These calculated values have been blurred a little, so none is exact.

This section concerns the Fm-3m MgS(100)/R-3 Ba<sub>2</sub>BiSbO<sub>6</sub>(01-12) interface, whose valence offset (film less substrate) in approximate r²SCAN+rVV10 with HSE06 band edges is -0.1 eV.
In approximate r²SCAN+rVV10 with HSE06 band edges, the valence offset (film less substrate) associated with the P6<sub>3</sub>/mmc InSe(0001)/Pnma TcP<sub>3</sub>(100) interface is -0.1 eV.
As for the Pm-3m KTaO<sub>3</sub>(110)/R-3m RbLuSe<sub>2</sub>(11-20) interface, the valence offset (film less substrate) with approximate r²SCAN+rVV10 with HSE06 band edges comes out at about -2.7 eV.
With the approximate r²SCAN+rVV10 with HSE06 band edges functional, the valence offset (film less substrate) for C2/m Al2O3(100) on R-3m Sr2NI(0001) works out to about -1.5 eV.
We consider the Fd-3m MgAl<sub>2</sub>O<sub>4</sub>(110)/Fddd Ag<sub>2</sub>SeO<sub>4</sub>(011) interface, for which the approximate r²SCAN+rVV10 with HSE06 band edges valence offset (film less substrate) is -0.35 eV.
If approximate r²SCAN+rVV10 with HSE06 band edges is used for Fm-3m ZrO2(111) on Cmc21 Ag2GeS3(100), the resulting valence offset (film less substrate) is about -2.1 eV.
